Surrogate-model predictions

compound & symmetry & system & theory & remark & result \\
\hline
ceria (ceric oxide) & #225 & Sb replacing Ce adjacent to the C interstitial & ML-HSE06 & shallow levels aren't counted & (5+/3+) charge transition level below the CBM 1.54 eV \\
beta-gallium sesquioxide & #12 & Ni replacing Ga adjacent to the O self-interstitial & ML-HSE06 & shallow levels aren't counted & (0/-) charge transition level below the CBM 2.24 eV \\
AlN (aluminium nitride) & - & Fe interstitial adjacent to the O interstitial & surrogate HSE06 & shallow levels aren't counted & (-/2-) charge transition level below the CBM 0.93 eV \\
tetragonal tin(II) oxide & - & Ba replacing Sn adjacent to the Cr interstitial & surrogate HSE06 & shallow levels aren't counted & donor ionization energy (+/0) 0.02 eV \\
3C-SiC & F-43m & Cl on C's site next to interstitial Co & surrogate HSE06 & shallow levels aren't counted & (4+/3+) charge transition level below the CBM 1.61 eV \\
rutile tin(IV) oxide & - & K replacing Sn adjacent to Si replacing Sn & surrogate HSE06 & shallow levels aren't counted & donor ionization energy (+/0) 2.25 eV \\
ferroelectric orthorhombic hafnium(IV) oxide & - & Fe replacing Hf adjacent to the Ni interstitial & surrogate HSE06 & shallow levels aren't counted & (3-/4-) charge transition level below the CBM 0.38 eV \\